GdGeY is characterized by a room-temperature ML-estimated Hill shear modulus of 40.6 GPa.